Estimates from a network trained on simulations (not simulated directly)

ML-r2SCAN with spin–orbit coupling run on Rb₄MgU₃O₁₂ (space group Im3̄m) finished: conduction spin splitting coefficient α = 0.0000 eV Å
ML-r2SCAN with spin–orbit coupling run on BaAg₂ZrF₈ (space group P2/m) finished: conduction spin splitting coefficient α = 0.0000 eV Å
ML-r2SCAN with spin–orbit coupling run on C₁₄H₁₃ClO₂ (space group P1̄) finished: conduction spin splitting coefficient α = 0.0000 eV Å
ML-r2SCAN with spin–orbit coupling run on CsKAgP (space group P2₁/m) finished: conduction spin splitting coefficient α = 0.0000 eV Å